Properties predicted by machine learning for known or invented materials (not first-principles results):

[ML-r²SCAN+rVV10] B16H18FAs (space group C2): mean electron effective mass = 3.9 m_e
[ML-r²SCAN+rVV10] monoclinic Na2 Sb1 Te4 U1 (space group P2/m): mean electron effective mass = 0.43 m_e
[ML-r²SCAN+U] trigonal Br1 Mo1 Ni1 O6 (space group P-31c): mean electron effective mass = 2.08 m_e
[ML-r²SCAN+rVV10] rhombohedral Cl1 F2 In3 (space group R3): mean electron effective mass = 0.62 m_e
[ML-r2SCAN meta-GGA] Rb9Zn7Cd4F31 (space group R-3): mean electron effective mass = 0.52 m_e
[ML-r²SCAN+rVV10] CdSbAt (space group P21/m): mean electron effective mass = 0.158 m_e
[ML-r2SCAN meta-GGA] tetragonal Bi1 In1 Pd2 Ta2 (space group I-42d): mean electron effective mass = 0.48 m_e
[ML-r2SCAN meta-GGA] monoclinic Ag2 Ba3 Ge1 Hg1 S4 Te3 (space group P21): mean electron effective mass = 0.40 m_e
[ML-r²SCAN+rVV10] trigonal Rb2 Sc2 Se6 Sn1 (space group P-3): mean electron effective mass = 0.59 m_e
[ML-r²SCAN+rVV10] monoclinic Sb4 Se7 Sn1 (space group Cm): mean electron effective mass = 0.215 m_e
[ML-r²SCAN+rVV10] triclinic C15H16GaN3O (space group P-1): mean electron effective mass = 6.3 m_e
[ML-r²SCAN+rVV10] LiGeTe3 (space group Cc): mean electron effective mass = 0.62 m_e
[ML-r²SCAN+U] rhombohedral O12 Sc3 Sr4 Y1 (space group R3): mean electron effective mass = 4.7 m_e
[ML-r²SCAN+rVV10] SrTb2Se4 (space group P6322): mean electron effective mass = 0.60 m_e
[ML-r2SCAN meta-GGA] monoclinic F5 Li1 Rb1 Sc1 (space group C2/c): mean electron effective mass = 5.2 m_e
[ML-r²SCAN, without spin-orbit coupling, over all directions] rhombohedral Ba1 Bi1 O3 (space group R3): mean electron effective mass = 2.43 m_e